P42/m La2Pd2O5(110) on I41/amd NbBO4(110); ML-r²SCAN+rVV10 with HSE06 band edges; valence band lineup (film measured from the substrate) 2.64 eV
monoclinic Y2MoO6(100)/orthorhombic ZrGeTe4(010) interface; ML-r²SCAN+rVV10 with HSE06 band edges; valence band lineup (film measured from the substrate) -2.39 eV
tetragonal Ba4Sb2O(001)/tetragonal Ba3SiO5(001) interface; ML-r²SCAN+rVV10 with HSE06 band edges; valence band lineup (film measured from the substrate) 1.81 eV
orthorhombic Ag2SeO4(011)/tetragonal AgLaOS(102) interface; ML-r²SCAN+rVV10 with HSE06 band edges; valence band lineup (film measured from the substrate) -1.36 eV